A fitted model's guesses.

According to ML-r²SCAN+rVV10, a dilute Ba solute in rhombohedral Pd (R-3m) has a heat of solution from its element of 0.2 eV. According to ML-r²SCAN, a dilute Ba solute in bcc Ta has a heat of solution from its element of 5.0 eV.